According to ML-r²SCAN+rVV10 with HSE06 band edges, a substitutional La impurity at the Sr site in ordered SrSe0.5S0.5 [R-3m, rhombohedral] (remark: further charges may be stable) has a (+1/0) charge transition level above the VBM of 3.1 eV.

At the ML-DD-RSH-CAM level, a vacant P site in As1 Be1 P1 Sn1 [I212121, orthorhombic] (remark: further charges may be stable) shows a (+1/0) charge transition level above the VBM of 0.6 eV.

At the ML-r²SCAN with HSE06 band edges level, a substitutional Hf impurity at the O site in Ho1 Ir3 O6 [C2/c, monoclinic] (remark: further charges may be stable; 4f levels left out) shows a (+1/0) charge transition level above the VBM of 1.0 eV.

According to ML-r²SCAN with HSE06 band edges, interstitial H in barium calcium tungstate (Ba2CaWO6) [I4/m, tetragonal] (remark: further charges may be stable) has a (+1/0) charge transition level above the VBM of 3.8 eV.

According to ML-HSE06, a substitutional Si impurity at the N site in lithium cyanamide (Li2CN2) [I4/mmm, tetragonal] (remark: further charges may be stable) has a (+1/0) charge transition level above the VBM of 2.0 eV.

At the ML-HSE06 level, a substitutional Ge impurity at the Ga site in Cu2 Ga2 S3 Se1 [C2, monoclinic] (remark: further charges may be stable) shows a (+1/0) charge transition level above the VBM of 1.4 eV.

According to ML-r²SCAN+rVV10 with HSE06 band edges, a vacant N site in C7H5CuN6S [P21/c, monoclinic] (remark: further charges may be stable) has a (+1/0) charge transition level above the VBM of 0.4 eV.

At the ML-r²SCAN with HSE06 band edges level, Se on Cl's site in C13H15ClN2O [P21] (remark: further charges may be stable) shows a (+1/0) charge transition level above the VBM of 0.7 eV.

According to ML-HSE06, a vacant S site in mercury sulfide (HgS) [F-43m, cubic] (remark: further charges may be stable) has a (+1/0) charge transition level above the VBM of 0.4 eV.

According to ML-DD-RSH-CAM, a substitutional F impurity at the Te site in magnesium orthotellurate (Mg3TeO6) [R-3, rhombohedral] (remark: further charges may be stable) has a (+1/0) charge transition level above the VBM of 2.7 eV.

According to ML-r²SCAN with HSE06 band edges, a vacant O site in Ca3 Mo1 O6 [R-3, rhombohedral] (remark: further charges may be stable) has a (+1/0) charge transition level above the VBM of 3.7 eV.

At the ML-DD-RSH-CAM level, In on Cd's site in CdMgSn2P4 [I-4] (remark: further charges may be stable) shows a (+1/0) charge transition level above the VBM of 1.8 eV.

At the ML-r²SCAN+rVV10 with HSE06 band edges level, interstitial H in Li1 Rb1 S3 Ti1 [R-3, rhombohedral] (remark: further charges may be stable) shows a (+1/0) charge transition level above the VBM of 1.6 eV.

According to ML-r²SCAN+rVV10 with HSE06 band edges, interstitial H in ordered InAs0.75P0.25 [P-43m, cubic] (remark: further charges may be stable) has a (+1/0) charge transition level above the VBM of 0.7 eV.

According to ML-HSE06, As on the Te site in Ag1 As1 In2 Te2 [Cc, monoclinic] (remark: further charges may be stable) has a (+1/0) charge transition level above the VBM of 0.0 eV.

According to ML-DD-RSH-CAM, a vacant Ag site in Ag2 Be1 In2 Mg1 Se6 [Cm, monoclinic] (remark: further charges may be stable) has a (+1/0) charge transition level above the VBM of 0.0 eV.

According to ML-HSE06, a substitutional Cl impurity at the O site in lanthanum oxyorthosilicate (La2SiO5) [C2/c, monoclinic] (remark: further charges may be stable) has a (+1/0) charge transition level above the VBM of 5.3 eV.

At the ML-DD-RSH-CAM level, a native Na interstitial in Na4 O5 W1 [P-1, triclinic] (remark: further charges may be stable) shows a (+1/0) charge transition level above the VBM of 5.7 eV.

According to ML-HSE06, O vacancy in K2NbV2P3O16 [P21/c] (remark: further charges may be stable) has a (+1/0) charge transition level above the VBM of 3.2 eV.

At the ML-DD-RSH-CAM level, a substitutional Nd impurity at the Ba site in Ba1 Hg1 Se2 [Pmc21, orthorhombic] (remark: further charges may be stable; 4f levels left out) shows a (+1/0) charge transition level above the VBM of 1.8 eV.

At the ML-HSE06 level, interstitial H in In1 Sc3 Se6 [P3m1, trigonal] (remark: further charges may be stable) shows a (+1/0) charge transition level above the VBM of 1.3 eV.

According to ML-r²SCAN with HSE06 band edges, a native Y interstitial in YAM (Y4Al2O9) [P21/c, monoclinic] (remark: further charges may be stable) has a (+1/0) charge transition level above the VBM of 5.3 eV.

At the ML-r²SCAN+rVV10 with HSE06 band edges level, a substitutional Nb impurity at the W site in Cs4 S5 W1 [P21, monoclinic] (remark: further charges may be stable) shows a (+1/0) charge transition level above the VBM of 0.4 eV.

According to ML-DD-RSH-CAM, a substitutional Br impurity at the S site in magnesium sulfide (MgS) [Fm-3m, cubic] (remark: further charges may be stable) has a (+1/0) charge transition level above the VBM of 4.3 eV.